Learned estimates of DFT results (not simulated directly):

Ca2Cu16Ge9Pt2 (P3m1) was studied in ML-DFT-r2SCAN, where its density of states at the Fermi level equals 0.329 per eV per atom.
Zr$_3$Ni$_6$Si$_2$ (Im-3m, cubic) was studied in ML-DFT-r2SCAN, where its density of states at the Fermi level equals 0.74 per eV per atom.